Rough figures, taken from calculations and perturbed at random.

The approximate HSE06 value of the binding energy Eb for neutral pair from neutral constituents (> 0 is attractive) for the Zn_i–Ag_Zn center in ZnO is 2.83 eV.
The value we adopt for the approximate HSE06 binding energy Eb for neutral pair from neutral constituents (> 0 is attractive) of the Li_i–In_Ga center in GaAs is about 0.13 eV.
Evaluating the binding energy Eb for neutral pair from neutral constituents (> 0 is attractive) for the Sn_Ga–C_Ga center in GaN with approximate HSE06 gives about 1.7 eV.
Property: binding energy Eb for neutral pair from neutral constituents (> 0 is attractive); system: Al on Zn's site next to In on Zn's site in zinc-blende ZnSe (F-43m); approximate HSE06 value: about -0.14 eV.
According to approximate HSE06, the binding energy Eb for neutral pair from neutral constituents (> 0 is attractive) for the H_i–N_O center in theta-Al2O3 equals about 4.99 eV.
Method: approximate HSE06; property: binding energy Eb for neutral pair from neutral constituents (> 0 is attractive); structure: the Si_Al–Ga_Al center in AlN; value: 0.26 eV.
The value we adopt for the approximate HSE06 binding energy Eb for neutral pair from neutral constituents (> 0 is attractive) of the F_O–Al_Zr center in monoclinic HfZrO4 (Pc, modeled as an ordered alloy) is about 4.46 eV.
Approximate HSE06 puts the binding energy Eb for neutral pair from neutral constituents (> 0 is attractive) for the V_O–Mg_Hf center in monoclinic HfZrO4 (Pc, modeled as an ordered alloy) (remark: the host may rearrange around Mg_Hf(0)) at about 7.08 eV.
